SmLa3S6 (I4_1/amd), for T = 300 K
functional: ML-r²SCAN
median phonon lifetime (heat-carrying modes): 21.1 ps

HfTi2Se (Cmcm)
functional: ML-r²SCAN
SOC-corrected cohesive energy: 5.16 eV atom⁻¹

Fe3PtAl2 (P4/mmm)
functional: ML-r²SCAN
Fermi-level spin polarization magnitude: 35.0 %

Ni6PtF4 (Cmcm)
functional: ML-r²SCAN
estimated Eg (with SOC): 0.02 eV

R-3m CdCl2(0001) on Immm CsS(101), fit 3
functional: ML-r²SCAN+rVV10
interface dipole Δ: 1.01 eV

Al4Ag3Pd (P42/mmc)
functional: ML-r²SCAN
elastic constant C11: 146 GPa

Na3HICl (P1)
functional: ML-r²SCAN shifted to the HSE06 gap + SOC
Abbe number (νd): 25.4

Mg8Zn10Te7Se7S4 (P3m1)
functional: ML-r²SCAN
cohesive energy: 3.08 eV atom⁻¹

GdCo3Ga2 (P4/mmm)
functional: ML-r²SCAN
average elastic wave velocity vm: 2.88 km s⁻¹

Zr3Ni20B6 (C2/m)
functional: ML-r²SCAN
mean atomic volume: 10.3 Å^3/atom

CaZnAsF (P4/nmm)
functional: ML-r²SCAN shifted to the HSE06 gap
photon energy at which the direct absorption coefficient reaches 10 μm⁻¹: 3.32 eV

Rb6La2YAl3O12 (C2/m)
functional: ML-r²SCAN shifted to the HSE06 gap + SOC
limiting efficiency of a 0.5-micrometre-thick solar cell based on the direct absorption spectrum: 0.0 %

RbIn3S5 (C2/m)
functional: ML-r²SCAN shifted to the HSE06 gap
limiting efficiency of a 0.5-micrometre-thick solar cell based on the direct absorption spectrum: 7.7 %

La2Mg4CoIr (Amm2)
functional: ML-r²SCAN
longitudinal sound velocity vL: 3.86 km s⁻¹

interface between V3Ge and 6H-SiC(000-1)
functional: ML-r²SCAN with HSE06 band edges
remark: this method failed a lab check
p-type Schottky barrier height: 1.83 eV

Cd2NiS3O12 (Pmn2_1)
functional: ML-r²SCAN
ΣI_IR: 11468 km/mol